Estimates for ideal, clean interfaces

Pd(111) on LaGaO3(120) by ML-r²SCAN+rVV10 (remark: this method failed a lab check: a work of adhesion's change between two substrates) -> work of separation 1.47 J/m²
F-43m Li2AgSb(110) on P42/mnm MnF2(100) by ML-r²SCAN+rVV10 -> work of separation 1.16 J/m²
Fm-3m ScS(100) on I4/mmm Gd2BiO2(101) by ML-r²SCAN+rVV10 -> work of separation 1.11 J/m²
TiN(001) on Bi2O3(−101) (bismite structure) by ML-r²SCAN+rVV10 (remark: this method failed a lab check: a work of adhesion's change between two substrates) -> work of separation 1.26 J/m²
Rh(111) grown on YAlO3(110) by ML-r²SCAN+rVV10 (remark: this method failed a lab check: work of separation) -> work of separation 1.36 J/m²
CdZnTe2(112) [zincblende (110)] grown on cubic ZnS(110) by ML-r²SCAN+rVV10 -> work of separation 0.3 J/m²
Ga(100) grown on HfN(100) by ML-r²SCAN+rVV10 -> work of separation 1.83 J/m²
Zn(0001) on B-terminated VB2(0001) by ML-r²SCAN+rVV10 (remark: this method has passed no lab check, and failed one on pairs that react) -> work of separation 1.79 J/m²